# Values estimated by a neural network for materials that may not exist

We ran ML-r2SCAN on largely disordered Ag3Ba on amorphous Al2O3 (remark: a learned potential made the glass; this method failed a lab check) and found that its effective work function is 3.31 eV.
We ran ML-r2SCAN+rVV10 on amorphous hafnium zirconium aluminum scandium oxide (Zr/(Hf+Zr+Al+Sc) = 0.23, Al/(Hf+Zr+Al+Sc) = 0.14, Sc/(Hf+Zr+Al+Sc) = 0.04) (remark: a learned potential made the glass) and found that its gravimetric density is 7.69 g/cm^3.
We ran ML-r2SCAN+rVV10 with HSE06 band edges on Be on B's site in K3BAs2 (C2/c) (in the growth that favours it most) (remark: further charges may be stable) and found that its defect formation energy at mid-gap is 0.50 eV.
When a dilute solid solution of cobalt in zirconium (Zr) (P6/mmm) is calculated with ML-r2SCAN, the ΔH_sol (elemental solute reference) is 0.89 eV.
When PbZr0.5Ti0.5O3/Sr0.5Pb0.5HfO3 on SrTiO3(001) is calculated with an ML model of a dielectric-dependent hybrid with spin–orbit coupling (remark: this method failed a lab check), the electron barrier from PbZr0.5Ti0.5O3 into Sr0.5Pb0.5HfO3 is 0.72 eV.
When the (10-10) surface plane of lanthanum copper nickel oxide (La2CuNiO6) (R-3) is calculated with ML-r2SCAN, the specific surface energy is 1.50 J/m².
When the (001) surface plane of bismuth iridium selenide (BiIrSe) (Pbca) is calculated with ML-r2SCAN+rVV10, the valence band maximum below the vacuum level is 5.00 eV.
We ran ML-r2SCAN0 on potassium yttrium vanadium oxide (K10YV7O24) (P32) and found that its total (electronic + ionic) dielectric constant is 8.2.
We ran ML-r2SCAN+rVV10 with HSE06 band edges on hexagonal C(0001) deposited on ZnTe(100) (remark: this method failed a lab check) and found that its Schottky barrier to the conduction band is 1.61 eV.
When NaCl(100) deposited on SrZnF4(112) is calculated with ML-r2SCAN+rVV10 (remark: this method failed a lab check), the work of separation (WoS) is 0.56 J/m².
We ran ML-r2SCAN+rVV10 on the (112) surface of Ba4Mg6InI21 (Pnma) and found that its specific surface energy is 0.27 J/m².
When SrAgPO4 (Cmcm) is calculated with ML-r2SCAN, the total (electronic + ionic) dielectric constant is 10.8.